ML-r2SCAN with HSE06 band edges predicts that a Mg-for-In substitution in wolframite indium niobate (remark: further charges may be stable) has a donor level (+/0) above E_v of 0.79 eV.